A fitted model's guesses for real and hypothetical materials:

monoclinic Mg8ZnCd7Te12S4 (C2, no. 5) by ML-r2SCAN+rVV10 (remark: without LO-TO splitting) -> top zone-centre optical mode 331 cm-1